Estimates for ideal, clean interfaces

## F-43m BeTe(111)B on P-3m1 La2O3(01-11)
ML-predicted r2SCAN+rVV10 results
work of separation per unit area: 1.2 J/m2

## R32 Ni3Se2(10-11) on Pnma TiB(001)
ML-predicted r2SCAN+rVV10 results
work of separation per unit area: 3 J/m2

## I4/mmm TiGa₃(101) grown on Pmn2₁ AgCu₂PS₄(010)
ML-predicted r2SCAN+rVV10 results
remark: this method failed a lab check: work of separation
work of separation per unit area: 1.4 J/m2

## P6₄22 TaSi₂(10-10) grown on I4₁/amd MoB(001)
ML-predicted r2SCAN+rVV10 results
work of separation per unit area: 3.5 J/m2

## P63mc ZnO(11-20) on Pm-3m TlBr(110)
ML-predicted r2SCAN+rVV10 results
work of separation per unit area: 0.6 J/m2

## I4/mcm Co₂B(110) grown on Fm-3m Au(100)
ML-predicted r2SCAN+rVV10 results
work of separation per unit area: 3.5 J/m2

## I4/mmm TiH₂(101) grown on I4₁/amd Sn(100)
ML-predicted r2SCAN+rVV10 results
work of separation per unit area: 1.3 J/m2

## P6/mmm NbAu₂(10-11) grown on I4/mcm Co₂B(110)
ML-predicted r2SCAN+rVV10 results
work of separation per unit area: 4.3 J/m2

## Rh(111) on top of rock salt-structured HfC(110)
ML-predicted r2SCAN+rVV10 results
remark: this method has passed no lab check, and failed one on pairs that react
interface separation energy: 5.1 J/m2

## P63/mmc Na3P(0001) on R-3c Al2O3(0001)
ML-predicted r2SCAN+rVV10 results
work of separation per unit area: 2.3 J/m2

## R-3 Pd₂₀Te₇(01-12) grown on C2/m HgCdO₂(11-1)
ML-predicted r2SCAN+rVV10 results
remark: this method failed a lab check: work of separation
work of separation per unit area: 1 J/m2

## I4/mcm Fe₂B(101) grown on R-3m RbDyS₂(10-11)
ML-predicted r2SCAN+rVV10 results
remark: this method failed a lab check: work of separation
work of separation per unit area: 1.1 J/m2

## Pnma ZrPtGe(001) grown on P-6m2 ZrTe(11-20)
ML-predicted r2SCAN+rVV10 results
work of separation per unit area: 2.7 J/m2

## C2/m TaSb₂(10-1) grown on Pm-3m Po(100)
ML-predicted r2SCAN+rVV10 results
work of separation per unit area: 0.6 J/m2

## P-62m Pd2Si(10-10) on P4/mbm Nb3Si2(110)
ML-predicted r2SCAN+rVV10 results
work of separation per unit area: 4.1 J/m2

## Fd-3m Bi₂Ru₂O₇(110) grown on P4/mmm TiAl(101)
ML-predicted r2SCAN+rVV10 results
work of separation per unit area: 4.4 J/m2